| formula | symmetry | method | result |
|---|---|---|---|
| Ga<sub>2</sub>AgMgLa | #119 | ML-r2SCAN meta-GGA | ω<sub>p</sub>,max 5.04 eV |
| ScCsP<sub>2</sub>Se<sub>4</sub>S<sub>3</sub> | #5 | ML-r2SCAN+rVV10 and HSE06 | energy harvesting figure of merit in the optimum orientation 0.44 GPa |
| Hf5TaAl3Re24W4 | I-4m2 | ML-r2SCAN meta-GGA | atomic volume 15.9 Å3/atom |
| SnGaCa | #194 | ML-r2SCAN meta-GGA | mean ε2 over 800–2500 nm (interband only, no Drude term) 9.1 |